Estimates for ideal, clean interfaces

Crystal & Theory & Remark & Result \\
\hline
cubic SrHg (100)/tetragonal ZnSnAs2 (110) & estimated r²SCAN+rVV10 & this method failed a lab check: work of separation & ideal work of separation (W_sep) 1.62 J m-2 \\
tetragonal MgF2 (100)/tetragonal SrHBr (001) & estimated r²SCAN+rVV10 & - & ideal work of separation (W_sep) 0.21 J m-2 \\
cubic CdS (110)/monoclinic As2Te3 (001) & estimated r²SCAN+rVV10 & - & ideal work of separation (W_sep) 0.29 J m-2 \\
hexagonal ZrNi3 (10-10)/γ′-Cu3Al (001) & estimated r²SCAN+rVV10 & - & ideal work of separation (W_sep) 4.29 J m-2 \\
film of Al3Sc (111) on delafossite-structured PtCoO2 (11−20) & estimated r²SCAN+rVV10 & this method has passed no lab check, and failed one on pairs that react & separation work 3.52 J m-2 \\
I-4 ZnAl2Te4(100) on Fm-3m AgBr(100) & estimated r²SCAN+rVV10 & - & ideal work of separation (W_sep) 0.31 J m-2 \\
Pm-3m KZnF3(100) on Fd-3m ZnCr2O4(100) & estimated r²SCAN+rVV10 & - & ideal work of separation (W_sep) 1.89 J m-2 \\
cubic FeNi3 (110)/hexagonal BaNiO3 (10-10) & estimated r²SCAN+rVV10 & this method failed a lab check: work of separation & ideal work of separation (W_sep) 1.27 J m-2 \\
hexagonal TaSi2 (10-10)/perovskite PrScO3 (001) & estimated r²SCAN+rVV10 & this method failed a lab check: work of separation & ideal work of separation (W_sep) 2 J m-2 \\
rhombohedral KLaTe2 (11-20)/tetragonal BiOBr (001) & estimated r²SCAN+rVV10 & - & ideal work of separation (W_sep) 0.29 J m-2 \\
orthorhombic Pt2Ge3 (100)/rhombohedral Y2C (10-14) & estimated r²SCAN+rVV10 & - & ideal work of separation (W_sep) 2.92 J m-2 \\
film of Rh (111) on wurtzite-structured AlN (10−10) & estimated r²SCAN+rVV10 & this method failed its lab check & separation work 2.85 J m-2 \\
C2/m Ni3Sn4(20-1) on F-43m GaAs(111)A & estimated r²SCAN+rVV10 & this method failed a lab check: work of separation & ideal work of separation (W_sep) 1.39 J m-2 \\
cubic YP (100)/tetragonal MnPd (001) & estimated r²SCAN+rVV10 & - & ideal work of separation (W_sep) 2.77 J m-2 \\
cubic Co2MnSi (111)/cubic K2PtCl6 (111) & estimated r²SCAN+rVV10 & this method failed a lab check: work of separation & ideal work of separation (W_sep) 1.31 J m-2 \\
film of Ce (111) on TiSi-terminated Mn5Si3-structured Ti5Si3 (10−11) & estimated r²SCAN+rVV10 & this method has passed no lab check, and failed one on pairs that react & separation work 2.83 J m-2 \\
Fd-3m LaRh2(111) on Pm-3m RbHgF3(110) & estimated r²SCAN+rVV10 & this method failed a lab check: work of separation & ideal work of separation (W_sep) 3.11 J m-2 \\
cubic LaSe (100)/rutile RuO2 (110) & estimated r²SCAN+rVV10 & - & ideal work of separation (W_sep) 3.44 J m-2 \\
R-3m TlBiTe2(10-14) on R-3c TeO3(10-11) & estimated r²SCAN+rVV10 & - & ideal work of separation (W_sep) 1.37 J m-2 \\
cubic InAs (110)/hexagonal LaSeF (10-10) & estimated r²SCAN+rVV10 & - & ideal work of separation (W_sep) 0.37 J m-2 \\
cubic Fe (100)/rock-salt GdSb (100) & estimated r²SCAN+rVV10 & - & ideal work of separation (W_sep) 2.57 J m-2 \\
I4/mcm Ta5Si3(211) on Fm-3m RbI(100) & estimated r²SCAN+rVV10 & this method failed a lab check: work of separation & ideal work of separation (W_sep) 0.5 J m-2 \\
cubic Ir3Ge7 (110)/cubic GaSb (110) & estimated r²SCAN+rVV10 & this method failed a lab check: work of separation & ideal work of separation (W_sep) 1.59 J m-2 \\
CsCl-type NdCd (110)/orthorhombic YAlO3 (001) & estimated r²SCAN+rVV10 & this method failed a lab check: work of separation & ideal work of separation (W_sep) 1.85 J m-2 \\